| compound | space group | case | method | remark | result |
|---|---|---|---|---|---|
| P63/mmc WS2(0001) on P63mc CdSe(0001)A | - | - | ML-r²SCAN+rVV10 with HSE06 band edges | - | VBO (WS2 − CdSe) 0.09 eV |
| LiTi3N4 | Cmmm | neutral N vacancy, N-rich | ML-r2SCAN meta-GGA | - | ΔEf 2.66 eV |
| bilayer Mo2SbSe2 | - | - | ML-r²SCAN+rVV10 | this method failed a lab check | ideal work of separation 0.390 J m-2 |
| Ga33As12S55 glass | - | - | ML-HSE06 hybrid DFT | a learned potential made the glass | predicted bandgap energy with band tails omitted 2.77 eV |
| FeGe/ZnO(0001) contact | - | - | ML-r²SCAN with HSE06 band edges | this method failed a lab check | n-type Schottky barrier height 0.13 eV |
| W19MoSi4 | P4mm | (101) surface | ML-r2SCAN meta-GGA | - | vacuum work function 4.49 eV |
| La5Cu2Te | I4/mcm | neutral lanthanum vacancy, lanthanum chemical potential at its upper limit | ML-r2SCAN meta-GGA | - | ΔEf 1.16 eV |
| RbNaIn2Te4 | P4/mcc | 300 K | ML-r²SCAN+rVV10 | - | lattice thermal conductivity κl in the absence of isotopic disorder 1.03 W m⁻¹ K⁻¹ |
| AuAsO4 | C2/c | cobalt replacing arsenic | ML-HSE06 hybrid DFT | further charges may be stable | acceptor ionization energy (0/1-) 1.57 eV |
| BaMgCd2Hg4Se8 | I4/mcm | - | ML-r2SCAN meta-GGA | - | formation enthalpy -0.76 eV/atom |
| tetragonal BaZrN2(001) covered by hexagonal Nd(0001) | - | - | ML-r²SCAN+rVV10 with HSE06 band edges | this method failed a lab check; 4f levels left out | n-type Schottky barrier height 0.01 eV |
| Zr3N4 (zirconium(IV) nitride) | I-43d | chromium replacing zirconium | ML-HSE06 hybrid DFT | further charges may be stable | acceptor ionization energy (0/1-) 0.39 eV |
| NbO on β-Ga2O3(100) | - | - | ML-r²SCAN with HSE06 band edges | this method failed a lab check | n-type Schottky barrier height 0.46 eV |
| Zr4Au3 | I4/mmm | (112) surface | ML-r2SCAN meta-GGA | - | vacuum work function 3.69 eV |
| Ga0.0625In0.9375As/Al0.5Ga0.5As0.5625Sb0.4375 heterojunction on Hg0.1875Cd0.8125Se(110) | - | - | ML-HSE06 + SOC | this method failed a lab check | VBO (In0.9375Ga0.0625As − Al0.5Ga0.5As0.5625Sb0.4375) -0.22 eV |
| Sr2FeTaO6 | P2_1/c | strontium vacancy (V_{Sr}) diffusion, ion charge: 2, path: the easiest | ML-HSE06 on a learned potential's paths | - | Em 3.37 eV |
| amorphous Ga2Zr2O7/GaN stack | - | - | ML-r²SCAN with hybrid band edges | a learned potential made the glass; this method failed a lab check | conduction-edge offset (barrier for electrons) 1.31 eV |
| 74SiO2–12.1P2O5–10.4ZnO–3.5Ta2O5 glass (mol%) | - | - | ML-r2SCAN meta-GGA | a learned potential made the glass | ε(0) 4.81 |
| glassy B20Ti33Ta24W23 | - | - | ML-r2SCAN meta-GGA | a learned potential made the glass; the modulus is about 15% above a fully relaxed glass's | Young's modulus (Y) 169 GPa |
| 40.8Al2O3–32.4HfO2–26.8SiO2 glass (mol%) | - | - | ML-r2SCAN meta-GGA | a learned potential made the glass | ε(0) 9.6 |
| amorphous Si53Al47 oxynitride with 7% N | - | - | ML-r2SCAN meta-GGA | a learned potential made the glass | E_form -2.83 eV/atom |
| Mn2AgAs3 | Fmmm | (001) surface | ML-r2SCAN meta-GGA | - | surface energy γ 0.59 J m-2 |
| ZnO(10−10) covered by Tl(0001) | - | - | ML-r²SCAN+rVV10 with HSE06 band edges | - | n-type Schottky barrier height -0.03 eV |
| amorphous AlTaO4 on In2AsP | - | - | ML-r²SCAN with hybrid band edges | a learned potential made the glass; this method failed a lab check | conduction-edge offset (barrier for electrons) 2.73 eV |
| TiAs2O7 (titanium pyroarsenate) | P2_1/c | - | ML-HSE06 hybrid DFT | - | predicted bandgap 4.73 eV |
| Zr8Si2O | C2/m | (110) surface | ML-r2SCAN meta-GGA | - | surface energy γ 1.85 J m-2 |
| GaSb/In0.25Ga0.75As0.3125Sb0.6875 on In0.875Ga0.125As(001) | - | - | ML-HSE06 + SOC | this method failed a lab check | VBO (GaSb − In0.25Ga0.75As0.3125Sb0.6875) 0.14 eV |
| Ce4Nd2Zr9O9 | P3m1 | - | ML-r2SCAN meta-GGA | 4f levels left out | predicted bandgap 0.00 eV |
| Sb18Se82 glass | - | - | ML-r²SCAN+D3 | a learned potential made the glass | predicted bandgap energy with band tails omitted 1.12 eV |
| C4H10N3O5As | P-1 | - | ML-r²SCAN+rVV10 | - | shear modulus G 7.8 GPa |
| Sr3MgSi2O8 (tristrontium magnesium disilicate) | Pnma | - | ML-HSE06, on the structure from r²SCAN+U | - | electronic contribution to the relative permittivity at the HSE06 level 2.89 |
| Zr (zirconium) | P6_3/mmc | dilute-limit Pt incorporation | ML-r2SCAN meta-GGA | - | ΔH_sol (elemental solute reference) -1.28 eV |